A fitted model's guesses for materials that may not exist (not simulated directly):

We ran an ML model of a learned potential on non-crystalline Si0.57Sr0.43O0.818N0.501 and found that its density is 3.60 g/cm³. When amorphous Si78Sr10Ti7Ta5 oxide is calculated with an ML model of a learned potential, the density is 2.74 g/cm³. We ran an ML model of a learned potential on non-crystalline Sb21Ga9Ta11Se59 and found that its density is 5.31 g/cm³. We ran an ML model of a learned potential on non-crystalline Si0.97Al0.03O1.84N0.097 and found that its density is 2.26 g/cm³. We ran an ML model of a learned potential on non-crystalline Si0.81Al0.1Ta0.09O1.306N0.459 and found that its density is 3.07 g/cm³. When non-crystalline 62.5CaO–13.6Al2O3–23.9SiO2 (mol%) is calculated with an ML model of a learned potential, the density is 3.14 g/cm³. When non-crystalline Ge25As15Se60 is calculated with an ML model of a learned potential, the density is 4.12 g/cm³. We ran an ML model of a learned potential on amorphous Mg50Sb42Ti8 oxide and found that its density is 4.11 g/cm³.